crystal & space group & theory & plasma frequency ω$_{p}$ [eV] \\
\hline
Nb$_{3}$Rh$_{4}$In & R3m & ML-DFT (r2SCAN) & 3.17 \\
Ni$_{3}$In$_{2}$Te$_{2}$ & R$\bar{3}$m & ML-DFT (r2SCAN) & 3.52 \\
Pt$_{2}$CuIn & I4/mmm & ML-DFT (r2SCAN) & 7.18 \\
La$_{2}$VIrN & P4/mmm & ML-DFT (r2SCAN) & 3.28 \\
CaY & R-3m & ML-DFT (r2SCAN) & 1.93 \\
FrAm$_{2}$F$_{8}$ & C2/m & ML-DFT (r2SCAN) & 0.45 \\
CePdSr & P$\bar{6}$2m & ML-DFT (r2SCAN) & 1.94 \\
U$_{3}$TcAg$_{33}$Sb$_{14}$ & P$\bar{3}$m1 & ML-DFT (r2SCAN) & 2.03 \\
Sr$_{2}$Zr$_{3}$Sc$_{5}$CuN$_{10}$ & P4/nmm & ML-DFT (r2SCAN) & 2.25 \\
Mg$_{3}$Sc$_{4}$In$_{6}$Rh$_{2}$ & C2/m & ML-DFT (r2SCAN) & 3.22 \\
CuAuBi4 & P21/c & ML-r²SCAN+rVV10 & 4.88 \\
Y$_{6}$Ge$_{3}$TeS$_{2}$ & C2/m & ML-DFT (r2SCAN) & 2.02 \\